Estimated by a model fitted to DFT

| Crystal | Space group | System | Functional | Remark | Result |
|---|---|---|---|---|---|
| 2H-MoS2 | P63/mmc, hexagonal | Ba_Mo–Cl_i center | surrogate DFT-HSE06 | - | E_bind (energy cost of separating the pair) for (Ba_Mo-Cl_i)⁰ from Ba_Mo⁻ + Cl_i⁺ 1.2 eV |
| hexagonal La2O3 | P-3m1 | C on O's site next to O on La's site | ML-DFT-HSE06 | shallow levels aren't counted | (3−/−) transition level above the valence band 3.96 eV |
| 4H-SiC | - | chlorine on the carbon site neighboring vanadium on the carbon site | surrogate DFT-HSE06 | - | E_bind (energy cost of separating the pair) for (Cl_C-vanadium_C)⁻ from Cl_C⁰ + vanadium_C⁻ 0.84 eV |
| α-quartz SiO2 | - | C_O–Li_i center | surrogate DFT-HSE06 | shallow levels aren't counted | (2+/3+) triple donor level above the valence band 1.06 eV |
| alpha-Al2O3 | - | Be_Al–Zn_Al center | estimated DFT-HSE06 | - | E_bind (energy cost of separating the pair) for (Be_Al-Zn_Al)²⁻ from Be_Al⁻ + Zn_Al⁻ -0.41 eV |
| bixbyite Sc2O3 | - | Sn_Sc–V_O center | ML-DFT-HSE06 | - | E_bind (energy cost of separating the pair) for (Sn_Sc-V_O)⁻ from Sn_Sc⁻ + V_O⁰ 0.95 eV |
| CuAu-type InGaAs2 | - | Cu_In–W_In center, ordered alloy phase | ML-estimated DFT-HSE06 | shallow levels aren't counted | (0/+) donor level above the valence band 0.56 eV |
| HfO2 | Pca21 | Y on Hf's site next to interstitial Cu | ML-estimated DFT-HSE06 | shallow levels aren't counted | (4−/2−) transition level above the valence band 6 eV |
| InGaZnO4 | P2/m, monoclinic | Be_In–Zr_Ga center, ordered alloy phase | ML-predicted DFT-HSE06 | - | E_bind (energy cost of separating the pair) for Fermi energy at the valence band edge 0.04 eV |
| fluorite CaF2 | - | Be_i–C_i center | estimated DFT-HSE06 | shallow levels aren't counted | (−/0) acceptor level above the valence band 7.6 eV |
| rutile TiO2 | P42/mnm | As on Ti's site next to Mo on Ti's site | estimated DFT-HSE06 | - | E_bind (energy cost of separating the pair) for (As_Ti-Mo_Ti)⁰ from As_Ti⁻ + Mo_Ti⁺ 0.16 eV |
| ZrSiO4 | I41/amd | Ta migration by the interstitial mechanism, zircon-type, charge +5 | ML-DFT-r2SCAN | - | migration barrier 1.57 eV |